Rough figures, taken from calculations and perturbed at random

cubic BN [F-43m], beryllium-carbon pair (Be_B–C_N); approximate DFT-HSE06; transition level ε(-1/-2) measured from the VBM: 3.61 eV
fcc Cu, copper-vacancy-assisted migration of copper-site tantalum; approximate DFT-r2SCAN; energy barrier for three-dimensional migration: 1.06 eV
wurtzite GaN [P63mc], lithium-magnesium pair (Li_Ga–Mg_Ga); approximate DFT-HSE06 (remark: the host may rearrange around Li_Ga–Mg_Ga(+1)); complex binding energy (isolated defects minus complex) for p-type limit, EF = Ev: 0.81 eV
α-Al2O3 [R-3c], interstitial O next to interstitial O; approximate DFT-HSE06; complex binding energy (isolated defects minus complex) for (O_i–O_i)⁺² from O_i⁺¹ + O_i⁺¹: 0.47 eV
zinc-blende AlAs, aluminum-vacancy-assisted migration of aluminum-site germanium, charge state -2; approximate DFT-r2SCAN; energy barrier for three-dimensional migration: 2.26 eV
monoclinic HfZrO4 [Pc], yttrium-vacancy pair (Y_Hf–Vac_O), an ordered alloy; approximate DFT-HSE06; complex binding energy (isolated defects minus complex) for (Y_Hf–Vac_O)⁺¹ from Y_Hf⁻¹ + Vac_O⁺²: 0.56 eV
monoclinic HfO2 [P21/c], indium-copper pair (In_Hf–Cu_i); approximate DFT-HSE06; complex binding energy (isolated defects minus complex) for (In_Hf–Cu_i)⁺¹ from In_Hf⁻¹ + Cu_i⁺²: 0.55 eV
monoclinic ZrO2, hafnium-yttrium pair (Hf_Zr–Y_Zr); approximate DFT-HSE06; complex binding energy (isolated defects minus complex) for (Hf_Zr–Y_Zr)⁻¹ from Hf_Zr⁰ + Y_Zr⁻¹: 0.1 eV
rock-salt TaC, helium diffusing interstitially; approximate DFT-r2SCAN; energy barrier for three-dimensional migration: 0.72 eV
wurtzite AlN [P63mc], Zr on Al's site next to a vacancy of Al; approximate DFT-HSE06; transition level ε(+2/+1) measured from the VBM: 0.26 eV
CaF2 [Fm-3m], Na on Ca's site next to O on F's site; approximate DFT-HSE06 (remark: the host may rearrange around Na_Ca–O_F(0); the host may rearrange around O_F(+1)); complex binding energy (isolated defects minus complex) for (Na_Ca–O_F)⁰ from Na_Ca⁻¹ + O_F⁺¹: 1.63 eV
α-quartz SiO2 [P3221], C on Si's site next to C on Si's site; approximate DFT-HSE06 (remark: the host may rearrange around C_Si–C_Si(-2); some electrons of C_Si–C_Si(-2) may be the host's own; some electrons of C_Si(-2) may be the host's own; the host may rearrange around C_Si(-2)); complex binding energy (isolated defects minus complex) for (C_Si–C_Si)⁻² from C_Si⁻² + C_Si⁰: 1.72 eV
α-quartz GeO2, indium diffusing interstitially, charge state +1; approximate DFT-r2SCAN (remark: The lowest form's or the saddle's largest moves, in the smaller cell and then in HSE06, add up to over 0.8 Å, so HSE06's value is less sure); migration barrier Em in the [0 0 1] direction: 0.69 eV
zinc-blende CdTe, cadmium-vacancy-assisted migration of cadmium-site magnesium, charge state -2; approximate DFT-r2SCAN; energy barrier for three-dimensional migration: 1.59 eV
anatase TiO2 [I41/amd], Nb on Ti's site next to a vacancy of Ti; approximate DFT-HSE06 (remark: the host may rearrange around v_Ti(0)); complex binding energy (isolated defects minus complex) for EF = Ev + Eg/2: 0.33 eV
β-Ga2O3 [C2/m], hafnium-sulfur pair (Hf_Ga–S_O); approximate DFT-HSE06; complex binding energy (isolated defects minus complex) for (Hf_Ga–S_O)⁺³ from Hf_Ga⁺¹ + S_O⁺²: -1.06 eV